A fitted model's guesses for known or invented materials (not simulated directly):

ML-r2SCAN meta-GGA gives orthorhombic scandium indium lanthanum silicide (Sc₂InLa₄Si₄) [No. 71] a bandwidth of hyperbolic dispersion of 0.000 eV.

ML-r2SCAN+rVV10 predicts that tetragonal calcium lanthanum nitride (Ca₂LaN) [No. 129] has a bandwidth of hyperbolic dispersion of 0.000 eV.